# Properties predicted by machine learning

According to ML-HSE06, a (110) slab of K3TaO4 (C2/c) (from the bulk band edges) has an ionization potential of 5.23 eV.
According to ML-r2SCAN, a (10-1) slab of Na2GeS3 (P21/c) (from the bulk band edges) has an ionization potential of 5.46 eV.
At the ML-r2SCAN level, a (110) slab of Cs2PaUO6 (Fm-3m) (from the bulk band edges) shows an ionization potential of 4.68 eV.
According to ML-HSE06, a (101) slab of RbCuO (I4/mmm) (from the bulk band edges) has an ionization potential of 2.87 eV.
According to ML-r2SCAN, a (0001) slab of Ca6Ge2PbO12 (R3) (from the bulk band edges) has an ionization potential of 4.96 eV.
At the ML-HSE06 level, the (11-2) surface of Cs4RbSnP3 (P21/c) (from the bulk band edges) shows an ionization potential of 2.26 eV.
At the ML-r2SCAN level, the (011) surface of KAgO2 (Pmmm) (from the bulk band edges) shows an ionization potential of 4.68 eV.
According to ML-HSE06, a (001) slab of Pb4Mn2O7 (Cmce) (from the bulk band edges) has an ionization potential of 5.22 eV.
At the ML-HSE06 level, a (0001) slab of SrSc2O6 (P63/mcm) (from the bulk band edges) shows an ionization potential of 4.16 eV.
According to ML-HSE06, a (10-14) slab of Sb2(SO4)3 (R-3) (from the bulk band edges) has an ionization potential of 8.29 eV.
At the ML-r2SCAN level, a (11-1) slab of CsLi2TaSi4O12 (C2) (from the bulk band edges) shows an ionization potential of 7.44 eV.
According to ML-HSE06, a (10-14) slab of MgZrN2 (R-3m) (from the bulk band edges) has an ionization potential of 4.69 eV.
At the ML-r2SCAN level, the (10-17) surface of Sr4CdO5 (R-3m) (from the bulk band edges) shows an ionization potential of 4.05 eV.
According to ML-HSE06, a (001) slab of RaP2O6 (P212121) (from the bulk band edges) has an ionization potential of 8.28 eV.
At the ML-r2SCAN level, a (110) slab of In2HfTeO8 (Cmmm) (from the bulk band edges) shows an ionization potential of 7.76 eV.
At the ML-r2SCAN level, a (21-30) slab of LiMg4Ru2H13 (P63/mmc) (from the bulk band edges) shows an ionization potential of 5.73 eV.
According to ML-HSE06, a (100) slab of CaAuScSeTe2 (Cmcm) (from the bulk band edges) has an ionization potential of 4.75 eV.
At the ML-r2SCAN+rVV10 level, the (100) surface of CaAl16Hg3As16Se4 (P21) (from the bulk band edges) shows an ionization potential of 5.47 eV.
At the ML-HSE06 level, the (210) surface of CaZn2BeO4 (I-42m) (from the bulk band edges) shows an ionization potential of 6.02 eV.
At the ML-HSE06 level, the (110) surface of Rb3PdF5 (P4/mbm) (from the bulk band edges) shows an ionization potential of 6.56 eV.
At the ML-HSE06 level, a (010) slab of AgPtPS2 (Cmc21) (from the bulk band edges) shows an ionization potential of 4.78 eV.
At the ML-r2SCAN+rVV10 level, a (010) slab of C11H10Cl2CuIBr2S2 (P-1) (from the bulk band edges) shows an ionization potential of 4.82 eV.
At the ML-HSE06 level, a (20-21) slab of TlGdSe2 (P63/mmc) (from the bulk band edges) shows an ionization potential of 4.58 eV.
According to ML-r2SCAN+rVV10, the (0001) surface of Pr2O2S (P63/mmc) (from the bulk band edges) (remark: 4f levels left out) has an ionization potential of 5.29 eV.
At the ML-HSE06 level, a (0001) slab of NaScO2 (R-3m) (from the bulk band edges) shows an ionization potential of 2.90 eV.
At the ML-HSE06 level, a (11-20) slab of Li3Ca3AlP4 (P63mc) (from the bulk band edges) shows an ionization potential of 3.20 eV.
At the ML-r2SCAN+rVV10 level, the (20-21) surface of ScNb3O6 (P-62m) (from the bulk band edges) shows an ionization potential of 4.10 eV.
According to ML-HSE06, a (010) slab of ZnBe2Te3 (Imm2) (from the bulk band edges) has an ionization potential of 5.52 eV.
At the ML-HSE06 level, a (01-1) slab of CaRuF6 (P-1) (from the bulk band edges) shows an ionization potential of 8.46 eV.
At the ML-r2SCAN+rVV10 level, the (010) surface of Rb3LiPu2S6 (P-1) (from the bulk band edges) shows an ionization potential of 3.98 eV.
According to ML-HSE06, a (210) slab of ordered Hg0.2Cd0.8S (I-4) (from the bulk band edges) has an ionization potential of 6.54 eV.
At the ML-r2SCAN level, a (201) slab of Na2PuO4 (Pbam) (from the bulk band edges) shows an ionization potential of 4.94 eV.